Machine-learning estimates, not calculations

ML-HSE06 gives the Y_Hf-K_i pair in monoclinic HfO2 a complex binding energy for total charge +1 of 0.18 eV. ML-predicted HSE06 gives the nearest-neighbour configuration of the Mn interstitial and P substituting for Si in 4H-SiC [P63mc] a binding energy (positive if they attract) (Fermi level at the valence band's top) of -1.12 eV. ML-HSE06 predicts that the W-on-Zr substitution and the F_i defect on neighbouring sites in monoclinic ZrO2 has a binding energy for E_F pinned at the host's own trapped hole's level of -0.35 eV.